Values estimated by a neural network for real and hypothetical materials (not calculations):

ML-r²SCAN run on Rb2BiTeO4(PO4) (Ibca) finished: largest frequency gap in the phonon band structure = 184 1/cm
ML-r2SCAN+U run on Ni3SiO4F2 (P1) finished: largest frequency gap in the phonon band structure = 149 1/cm